These calculated values have been blurred a little, so none is exact

We ran approximate HSE06 on the F_C-Sc_Si complex in 4H-SiC and found that its location of ε(+2/+1) above the valence band edge is 1.71 eV.
When a H interstitial beside Ta replacing a Hf atom in m-HfO2 is calculated with approximate HSE06, the transition level above valence band (0/-1) is 5.14 eV.
We ran approximate HSE06 on a Ga_Zr substitution paired with nitrogen replacing an oxygen atom in baddeleyite (ZrO2) and found that its +3/+2 level relative to the VBM is 1.15 eV.